Machine-learning estimates, not calculations

Calculations on Pnma LaFeO3(100) on Cc Cu2SnS3(010) with estimated r2SCAN+rVV10 yield a work of separation of 1.25 J/m². With estimated r2SCAN+rVV10, we obtain for Ta2GaC(0001)/SrPd2(111) a work of separation of 2.79 J/m². With estimated r2SCAN+rVV10, we obtain for ZrSi2(010)/Tm(10-10) a work of separation of 3.57 J/m². With estimated r2SCAN+rVV10, we obtain for hexagonal NbN(10-12)/tetragonal BaTiO3(110) (remark: this method failed a lab check: work of separation) a work of separation of 2.98 J/m². Calculations on Hf2S(10-12)/Hf5Ge3(10-10) with estimated r2SCAN+rVV10 yield a work of separation of 3.52 J/m². With estimated r2SCAN+rVV10, we obtain for Y3Al5O12(110)/Ba2BiSbO6(11-20) a work of separation of 1.72 J/m². With estimated r2SCAN+rVV10, we obtain for RuSb2(010)/Ca2ZnN2(110) a work of separation of 0.91 J/m². With estimated r2SCAN+rVV10, we obtain for Co2FeAl(111)/RbBr(100) (remark: this method failed a lab check: work of separation) a work of separation of 0.36 J/m². Calculations on Er(0001)/GeSb2Te4(0001) with estimated r2SCAN+rVV10 (remark: this method failed a lab check: work of separation) yield a work of separation of 1.97 J/m². Calculations on Pd7Se2(001)/MgAl2O4(110) with estimated r2SCAN+rVV10 (remark: this method failed a lab check: work of separation) yield a work of separation of 1.12 J/m². Calculations on tetragonal MoO2(101)/VIr3(110) with estimated r2SCAN+rVV10 yield a work of separation of 3.29 J/m². Calculations on P63/mmc Zn(0001) on P4132 Nb3Al2C(100) with estimated r2SCAN+rVV10 yield a work of separation of 2.75 J/m². With estimated r2SCAN+rVV10, we obtain for Y2BiO2(001)/BaO(100) (remark: this method failed a lab check: work of separation) a work of separation of 1.31 J/m². Calculations on Zr2Se(100)/Na2S5(011) with estimated r2SCAN+rVV10 (remark: this method failed a lab check: work of separation) yield a work of separation of 1.96 J/m². With estimated r2SCAN+rVV10, we obtain for LaGa2(0001)/ZrRh3(111) a work of separation of 3.65 J/m². Calculations on Pd3S(001)/TaNi3(010) with estimated r2SCAN+rVV10 yield a work of separation of 4.47 J/m². With estimated r2SCAN+rVV10, we obtain for Sr(001) on Si3N4(0001) (β-silicon nitride structure) (remark: this method failed its lab check) a work of separation of 1.78 J/m². With estimated r2SCAN+rVV10, we obtain for P63/mmc Be(10-10) on I4/mmm MoSi2(101) a work of separation of 2.83 J/m². With estimated r2SCAN+rVV10, we obtain for Fm-3m Rh(100) on P-3m1 SrZn2As2(0001) (remark: this method failed a lab check: work of separation) a work of separation of 2.66 J/m². With estimated r2SCAN+rVV10, we obtain for Cmcm CaAg(001) on Cmce CoGe2(201) a work of separation of 1.89 J/m². With estimated r2SCAN+rVV10, we obtain for LaTe(100)/Ti2GaN(10-11) a work of separation of 1.42 J/m². Calculations on Pnma LaCrO3(100) on Fm-3m CaF2(110) with estimated r2SCAN+rVV10 yield a work of separation of 1.18 J/m². With estimated r2SCAN+rVV10, we obtain for Pm-3m NdB6(111) on Cmcm TlI(010) (remark: this method failed a lab check: work of separation) a work of separation of 0.49 J/m². Calculations on SrPd2(110)/Cu3TaSe4(100) with estimated r2SCAN+rVV10 (remark: this method failed a lab check: work of separation) yield a work of separation of 1.6 J/m².